| Crystal | Symmetry | System | Functional | Remark | Result |
|---|---|---|---|---|---|
| tetragonal CaAl2Te4 | P4/nbm, tetragonal | H_i, in the growth environment that most promotes this defect | ML-r²SCAN+rVV10 with HSE06 band edges | further charges may be stable | defect formation enthalpy with the Fermi energy at midgap 1.76 eV |
| cubic Mn8HgBi4Te7Se8 | F-43m, cubic | In_Mn, in the growth environment that most promotes this defect | ML-r²SCAN+rVV10 with HSE06 band edges | further charges may be stable | defect formation enthalpy with the Fermi energy at midgap 0.40 eV |
| cubic Ca2AuSb | Fm-3m, cubic | H_i, in the growth environment that most promotes this defect | ML-r²SCAN+rVV10 with HSE06 band edges | further charges may be stable | defect formation enthalpy with the Fermi energy at midgap 1.35 eV |
| monoclinic ordered PbBr0.5Cl1.5 | C2/m, monoclinic | Tl_Pb | an ML model of the study of a defect (r²SCAN+rVV10, against HSE06's band edges) | further charges may be stable | defect formation enthalpy at mid-gap E_F under the growth conditions most favourable to the defect 0.32 eV |
| CdZn3Se4 | I-42m | interstitial Zn, in the growth that favours it most | ML-r²SCAN with HSE06 band edges | further charges may be stable | defect formation enthalpy with the Fermi energy at midgap 1.37 eV |
| orthorhombic BaSnS3 | Pnma, orthorhombic | N_S, in the growth environment that most promotes this defect | ML-r²SCAN+rVV10 with HSE06 band edges | further charges may be stable | defect formation enthalpy with the Fermi energy at midgap 3.23 eV |
| orthorhombic Sc2S3 (scandium sesquisulfide) | Fddd, orthorhombic | F_S | an ML model of the study of a defect (r²SCAN, against HSE06's band edges) | further charges may be stable | defect formation enthalpy at mid-gap E_F under the growth conditions most favourable to the defect 0.12 eV |
| orthorhombic ordered Ge0.125Si0.875 | Cmmm, orthorhombic | Ga_Si, in the growth environment that most promotes this defect | ML-r²SCAN with HSE06 band edges | further charges may be stable | defect formation enthalpy with the Fermi energy at midgap 0.43 eV |
| tetragonal Sr9CaZn3TeS12 | P4, tetragonal | V_Sr, in the growth environment that most promotes this defect | ML-r²SCAN with HSE06 band edges | further charges may be stable | defect formation enthalpy with the Fermi energy at midgap 0.82 eV |
| tetragonal ordered CdSn0.5Si0.5P2 | I-4, tetragonal | Cr_Sn | an ML model of the study of a defect (r²SCAN, against HSE06's band edges) | further charges may be stable | defect formation enthalpy at mid-gap E_F under the growth conditions most favourable to the defect 1.35 eV |
| monoclinic NaTiS4 | C2/c, monoclinic | H_i | an ML model of the study of a defect (r²SCAN+rVV10, against HSE06's band edges) | further charges may be stable | defect formation enthalpy at mid-gap E_F under the growth conditions most favourable to the defect 1.12 eV |
| monoclinic YTa3N6 | P2_1/m, monoclinic | H_i | an ML model of the study of a defect (r²SCAN, against HSE06's band edges) | further charges may be stable | defect formation enthalpy at mid-gap E_F under the growth conditions most favourable to the defect 0.21 eV |
| tetragonal SrSO4 (strontium sulfate) | I4_1/a, tetragonal | Cl_O | an ML model of the study of a defect (r²SCAN, against HSE06's band edges) | further charges may be stable | defect formation enthalpy at mid-gap E_F under the growth conditions most favourable to the defect 2.68 eV |
| ZnTiO3 | R3c | Sc on Ti's site, in the growth that favours it most | ML-r²SCAN with HSE06 band edges | further charges may be stable | defect formation enthalpy with the Fermi energy at midgap 0.21 eV |
| perovskite yttrium scandate | - | Hf_Sc, in the growth environment that most promotes this defect | ML-r²SCAN with HSE06 band edges | further charges may be stable | defect formation enthalpy with the Fermi energy at midgap -1.32 eV |
| orthorhombic AgNiSbS3 | P2_12_12_1, orthorhombic | C_Sb, in the growth environment that most promotes this defect | ML-r²SCAN with HSE06 band edges | further charges may be stable | defect formation enthalpy with the Fermi energy at midgap 2.81 eV |